Crystal; Symmetry; Theory; Electronic permittivity
CaPdVO5; P-1; ML-r²SCANh; 6.8
beryllium copper oxide BeCuO₂; P4/m; ML-HSE06; 4.0